Estimated by a model fitted to DFT

{"formula": "Pmn2_1 Cu2CdGeS4(110) on Pna2_1 ZnSiN2(100)", "xc": "surrogate r2SCAN+rVV10", "ideal work of separation [J/m2]": 0.79}
{"formula": "Pb(111) on Ta-ended TaB2(0001)", "xc": "surrogate r2SCAN+rVV10", "remark": "this method has passed no lab check, and failed one on pairs that react", "ideal work of separation [J/m2]": 2.61}
{"formula": "Pm-3m Ti3InN(111) on Fm-3m CaF2(111)", "xc": "surrogate r2SCAN+rVV10", "remark": "this method failed a lab check: work of separation", "ideal work of separation [J/m2]": 0.85}
{"formula": "C2/m Pt3Si(110) on Pnnm FeP2(010)", "xc": "surrogate r2SCAN+rVV10", "remark": "this method failed a lab check: work of separation", "ideal work of separation [J/m2]": 3.15}
{"formula": "Fm-3m Fe3Si(111) on Pmmn Ag3Sn(100)", "xc": "surrogate r2SCAN+rVV10", "ideal work of separation [J/m2]": 2.44}
{"formula": "Cccm SrGa2Te4(010) on Fm-3m K2PdCl6(111)", "xc": "surrogate r2SCAN+rVV10", "ideal work of separation [J/m2]": 0.49}
{"formula": "Im-3m Cr(100) on P2_1/c MoO2(010)", "xc": "surrogate r2SCAN+rVV10", "ideal work of separation [J/m2]": 2.66}
{"formula": "Cmcm CaSO4(010) on Fm-3m Rb2TeCl6(100)", "xc": "surrogate r2SCAN+rVV10", "ideal work of separation [J/m2]": 0.35}
{"formula": "C2/m Pt3Si(10-1) on P6/mmm BaAg5(11-21)", "xc": "surrogate r2SCAN+rVV10", "ideal work of separation [J/m2]": 2.33}
{"formula": "Fm-3m Pt(100) on Fddd TiSi2(111)", "xc": "surrogate r2SCAN+rVV10", "ideal work of separation [J/m2]": 4.76}
{"formula": "Fd-3m MgCu2(110) on P2_13 OsSi(100)", "xc": "surrogate r2SCAN+rVV10", "remark": "this method failed a lab check: work of separation", "ideal work of separation [J/m2]": 3.66}
{"formula": "Fm-3m BaSe(100) on F-43m BP(110)", "xc": "surrogate r2SCAN+rVV10", "ideal work of separation [J/m2]": 0.53}
{"formula": "P63mc AlN(0001)A on P-3m1 ZrS2(0001)", "xc": "surrogate r2SCAN+rVV10", "ideal work of separation [J/m2]": 1.42}
{"formula": "Sc(0001) on Al-ended V2AlC(0001)", "xc": "surrogate r2SCAN+rVV10", "remark": "this method has passed no lab check, and failed one on pairs that react", "ideal work of separation [J/m2]": 3.2}
{"formula": "Fd-3m SrPd2(100) on Pnma Cr3C2(001)", "xc": "surrogate r2SCAN+rVV10", "ideal work of separation [J/m2]": 2.93}
{"formula": "P2_1/m Ir4Si5(10-1) on Cmcm Nb2B3(010)", "xc": "surrogate r2SCAN+rVV10", "ideal work of separation [J/m2]": 3.81}